Approximate values from a learned model for materials that may not exist (not simulated directly):

compound; method; remark; unrelaxed work of separation [J/m^2]
WZr/amorphous ZrO2 stack; ML-r2SCAN; a learned potential made the glass; 3.81
Cu3Ru on amorphous SiO2; ML-r2SCAN; a learned potential made the glass; 0.53
Nb3Ni/amorphous Al2O3 stack; ML-r2SCAN; a learned potential made the glass; 2.57
Mo3Ru/amorphous SiO2 stack; ML-r2SCAN; a learned potential made the glass; 1.61
Ta3La on amorphous Al2O3; ML-r2SCAN; a learned potential made the glass; 2.34
Be3Ir/amorphous ZrO2 stack; ML-r2SCAN; a learned potential made the glass; 3.72
TiZn on amorphous Al2O3; ML-r2SCAN; a learned potential made the glass; 1.82
largely disordered Pb3Ir/amorphous HfO2 stack; ML-r2SCAN; a learned potential made the glass; 0.36
crystalline Nb3TiN4/amorphous HfO2 stack; ML-r2SCAN; a learned potential made the glass; 1.95
crystalline TaMgN2/amorphous Al2O3 stack, interfacial oxygen 2 nm⁻²; ML-r2SCAN; a learned potential made the glass; 3.23
CaBi/amorphous HfO2 stack; ML-r2SCAN; a learned potential made the glass; 2.02
YPb/amorphous Al2O3 stack; ML-r2SCAN; a learned potential made the glass; 1.98
Zr3Nb/amorphous ZrO2 stack; ML-r2SCAN; a learned potential made the glass; 4.14
Cu3Ti on amorphous SiO2; ML-r2SCAN; a learned potential made the glass; 0.99
CaLa/amorphous Al2O3 stack; ML-r2SCAN; a learned potential made the glass; 2.99
largely disordered LaPt/amorphous Al2O3 stack; ML-r2SCAN; a learned potential made the glass; 3.05
OsSi/amorphous Al2O3 stack; ML-r2SCAN; a learned potential made the glass; 1.41
Ta3Al/amorphous ZrO2 stack, interfacial oxygen 7 nm⁻²; ML-r2SCAN; a learned potential made the glass; 2.81
crystalline Hf3MoC4/amorphous HfO2 stack, interfacial oxygen 7 nm⁻²; ML-r2SCAN; a learned potential made the glass; 3.03
crystalline Cd on amorphous ZrO2 with 2 O/nm² between them; ML-r2SCAN; a learned potential made the glass; 2.04
Cd3Al/amorphous Al2O3 stack, interfacial oxygen 2 nm⁻²; ML-r2SCAN; a learned potential made the glass; 1.95
Cr3Ti/amorphous ZrO2 stack, interfacial oxygen 7 nm⁻²; ML-r2SCAN; a learned potential made the glass; 3.38
crystalline Pt3W/amorphous HfO2 stack; ML-r2SCAN; a learned potential made the glass; 2.41
crystalline Ti3WC4/amorphous ZrO2 stack; ML-r2SCAN; a learned potential made the glass; 1.60
HfPb/amorphous HfO2 stack; ML-r2SCAN; a learned potential made the glass; 1.51
Nb3Al/amorphous HfSiO4 stack; ML-r2SCAN; a learned potential made the glass; 1.54
crystalline Nb3Pt/amorphous Al2O3 stack; ML-r2SCAN; a learned potential made the glass; 3.03
HfFe on amorphous HfSiO4 with 4.5 O/nm² between them; ML-r2SCAN; a learned potential made the glass; 2.46
Pt3Co on amorphous SiO2; ML-r2SCAN; a learned potential made the glass; 0.49
CoNi/amorphous HfO2 stack, interfacial oxygen 7 nm⁻²; ML-r2SCAN; a learned potential made the glass; 2.66
Mo3Hf/amorphous HfSiO4 stack, interfacial oxygen 4.5 nm⁻²; ML-r2SCAN; a learned potential made the glass; 2.05
largely disordered LuTi on amorphous Al2O3; ML-r2SCAN; a learned potential made the glass; 4.68